Machine-learning estimates for real and hypothetical materials (not simulated directly)

ML-DD-RSH-CAM gives the As vacancy in B3As2P (space group No. 44) (remark: further charges may be stable) a (0/-) thermodynamic transition level above the valence band edge of 1.0 eV. ML-r2SCAN predicts that Ca4MgPb12 (space group No. 164) has a K_0 of 40 GPa. ML-r2SCAN predicts that crystalline Ir on a-HfSiO4 (remark: a learned potential made the glass; this method failed a lab check) has a metal gate effective work function of 5.4 eV. ML-r2SCAN gives TiPd3 (space group No. 194) a r2SCAN plasma frequency of 2.4 eV. ML-r2SCAN gives amorphous Al61Si23B16 oxide (remark: a learned potential made the glass) an ε_s of 6.4. ML-HSE06 gives Ca2LuSbO6 (space group No. 78) an estimated E_gap of 5.4 eV. ML-r2SCAN and r2SCAN+rVV10 gives NbSeSF2 (space group No. 2) an electronic dielectric constant of 5.0. ML-RPBE predicts that the Mn2H7 (0 1 0) surface (space group No. 55) has a ΔE_N (RPBE) of 1.0 eV. ML-r2SCAN with HSE06 band edges predicts that a La-for-Sr substitution in Sr3Sc2O6 (space group No. 139) (Δμ at the growth limit of lowest defect ΔH_f) (remark: further charges may be stable) has a ΔH_f (E_F = E_VBM + E_g/2) of -1.7 eV. ML-r2SCAN predicts that amorphous La–Hf–Mg–O (20.5 at.% La, 12.4 at.% Hf, 5.8 at.% Mg and 61.3 at.% O) (remark: a learned potential made the glass) has an ε_s of 22. ML-r2SCAN predicts that Sc2WRu3 (space group Cmmm) has a K_0 of 200 GPa. ML-HSE06 + SOC gives the Al0.125Ga0.875As0.375P0.625/In0.25Ga0.75As0.625P0.375 interface, pseudomorphic on Si0.15625Ge0.84375(001) (remark: this method failed a lab check) an E_v(Al0.125Ga0.875As0.375P0.625) - E_v(In0.25Ga0.75As0.625P0.375) of -0.1 eV. ML-r2SCAN gives Mg2Ti3SiS13 (space group Pnma) a m_h* of 1.9 m₀. ML-r2SCAN with hybrid band edges gives amorphous Tm2O3 on monolayer MoS2 (remark: a learned potential made the glass; this method failed a lab check; 4f levels left out) an electron tunneling barrier of 3.3 eV. ML-HSE06 gives Ba2CuO2F2 (space group No. 139) an electronic dielectric constant of 3.6. an ML model of a dielectric-dependent hybrid + SOC gives the LaSc0.5Al0.5O3/LaSc0.5Ga0.5O3 interface, pseudomorphic on SrTiO3(001) (remark: this method failed a lab check) an E_v(LaAl0.5Sc0.5O3) - E_v(LaGa0.5Sc0.5O3) of 0.0 eV.